These calculated values have been blurred a little, so none is exact

crystal	space group	case	functional	remark	result
ferroelectric orthorhombic HfO2	-	vacant O site beside an O vacancy	approximate HSE06	-	pair binding energy at total charge 0 0.18 eV
monoclinic ZrO2	-	Hf on the Zr sublattice immediately neighbouring Ga on the Zr sublattice	approximate HSE06	the host may rearrange around Ga_Zr–Hf_Zr(+1); the host may rearrange around Ga_Zr(+1)	fixed-charge binding energy (q = +1) 0.05 eV
4H-SiC	P63mc	extra C atom between lattice sites paired with Mg substituting for Si at nearest-neighbour distance	approximate HSE06	Mg_Si–C_i can rearrange into a lower defect	binding energy (positive if they attract) (between neutral defects) 3.8 eV
alpha-Al2O3	-	C on O's site next to N on O's site	approximate HSE06	C_O–N_O(+5) may not be converged; C_O(+4) may not be converged	reaction energy gain for C_O(+4) + N_O(+1) → C_O–N_O(+5) 3.39 eV
β-Ga2O3	-	Al on Ga's site next to Fe on Ga's site	approximate HSE06	-	equilibrium binding energy at the conduction band's bottom 0.16 eV
wurtzite GaN	P63mc	nearest-neighbor pair of the Ga vacancy and a Cd atom occupying a Ga site	approximate HSE06	Cd_Ga–v_Ga(0) can rearrange into a lower defect; the host may rearrange around Cd_Ga–v_Ga(0); Cd_Ga–v_Ga can rearrange into a lower defect	complex binding energy with E_F at mid-gap 0.32 eV